Estimated by a model fitted to DFT

Na (110) on PdSi (011) by ML-estimated r²SCAN+rVV10 (remark: this method has passed no lab check, and failed one on pairs that react) => ideal work of separation (W_sep) 1.6 J/m2
orthorhombic IrGe (001) on a rhombohedral La₄Ti₃O₁₂ (101̄4) substrate by ML-estimated r²SCAN+rVV10 (remark: this method failed a lab check: work of separation) => separation work 1.2 J/m2
Fm-3m Pd(111) on P21/m HfSe3(001) by ML-estimated r²SCAN+rVV10 (remark: this method failed a lab check: work of separation) => separation work 1.5 J/m2
tetragonal RuIn₃ (101) on a rhombohedral BaTiO₃ (112̄0) substrate by ML-estimated r²SCAN+rVV10 => separation work 0.9 J/m2
I4/m Nb5Se4(110) on Pm-3m YbPd(110) by ML-estimated r²SCAN+rVV10 => separation work 1.4 J/m2
Pnma SrHfO3(010) on Fm-3m SrS(100) by ML-estimated r²SCAN+rVV10 => separation work 1.8 J/m2
D03 LaMg₃ (111) on a cubic CeO₂ (111) substrate by ML-estimated r²SCAN+rVV10 (remark: this method failed a lab check: work of separation) => separation work 2.1 J/m2
cubic Co₂MnSi (110) on a hexagonal InGaO₃ (112̄0) substrate by ML-estimated r²SCAN+rVV10 (remark: this method failed a lab check: work of separation) => separation work 1.8 J/m2
tetragonal BiOF (001) on an orthorhombic LiC (011) substrate by ML-estimated r²SCAN+rVV10 => separation work 0.6 J/m2
cubic YIr₂ (110) on a cubic ThN (100) substrate by ML-estimated r²SCAN+rVV10 => separation work 3.5 J/m2
cubic LaZn (110) on a hexagonal ScB₂ (0001) substrate by ML-estimated r²SCAN+rVV10 => separation work 4 J/m2
cubic LaMg (110) on a L12 HfIr₃ (110) substrate by ML-estimated r²SCAN+rVV10 => separation work 4.5 J/m2
Fd-3m Si(111) on Fm-3m SnTe(100) by ML-estimated r²SCAN+rVV10 => separation work 1.7 J/m2
orthorhombic PtSi (011) on a Cu3Au-type PaIr₃ (111) substrate by ML-estimated r²SCAN+rVV10 => separation work 3.4 J/m2
P4/mmm FePt(101) on I4/mmm BaO2(001) by ML-estimated r²SCAN+rVV10 (remark: this method failed a lab check: work of separation) => separation work 0.6 J/m2
hexagonal HfB₂ (101̄1) on an orthorhombic V₃B₄ (001) substrate by ML-estimated r²SCAN+rVV10 => separation work 4.6 J/m2
γ′-Cu₃Al (001) on a monoclinic CuAl (101̄) substrate by ML-estimated r²SCAN+rVV10 => separation work 3.4 J/m2
orthorhombic RuB₂ (100) on an AlB2-type YSi₂ (112̄0) substrate by ML-estimated r²SCAN+rVV10 => separation work 2.4 J/m2
cubic PtAl (100) on a cubic NiMnSb (111) substrate by ML-estimated r²SCAN+rVV10 => separation work 3 J/m2
cubic PtAl (111) on a hexagonal WSe₂ (0001) substrate by ML-estimated r²SCAN+rVV10 (remark: this method failed a lab check: work of separation) => separation work 0.9 J/m2
trigonal Ta₂C (0001) on a cubic Mo₃Ga (111) substrate by ML-estimated r²SCAN+rVV10 => separation work 4.9 J/m2
hcp Os (101̄1) on a cubic ThN (110) substrate by ML-estimated r²SCAN+rVV10 => separation work 3.3 J/m2
TiAl (101) on Si-terminated V₃Si (111) by ML-estimated r²SCAN+rVV10 (remark: this method has passed no lab check, and failed one on pairs that react) => ideal work of separation (W_sep) 3.5 J/m2
Pb (111) on CaCO₃ (101̄4) by ML-estimated r²SCAN+rVV10 (remark: this method failed a lab check: a work of adhesion's change between two substrates) => ideal work of separation (W_sep) 0.4 J/m2